Read every value below as a machine-learned estimate of what the stated method would give, not as a calculation or measurement. Some random noise has been added.

Result for GaN(10-10) (wurtzite structure) coated with K(110), with a sheet density of 1.1e15 Si atoms per cm² at the boundary (remark: this method failed its lab check), surrogate r2SCAN+rVV10 level, interfacial work of separation: about 1.4 J/m2.
Question: For 4H-SiC containing the O interstitial and Mn on the Si sublattice as nearest neighbours, what is the neutral-state binding energy in surrogate HSE06? Answer: about 1.2 eV.
Using surrogate HSE06, we find that the defect-pair binding energy (all species neutral, positive for attraction) for a complex of W on the In sublattice and an empty In lattice site at nearest-neighbour separation in InGaAs2 is 0.6 eV.
[surrogate HSE06] The pair binding energy (energy of the isolated neutral defects minus that of the neutral pair) for an extra Ru atom between lattice sites and the P_C substitutional defect in adjacent positions in the SiC (F-43m) lattice is 1.10 eV.
Modelling SiGe, ordered as zinc blende (the real alloy is random) with interstitial O sitting right next to one Ta atom in an interstitial position with surrogate HSE06, one finds that the pair binding energy (energy of the isolated neutral defects minus that of the neutral pair) is 0.6 eV.
